{"formula": "cubic Na₂Se(111)/tetragonal CuAl₂(101) stack", "xc": "ML-r²SCAN+rVV10", "smallest cross-interface atomic separation [angstrom]": 2.5}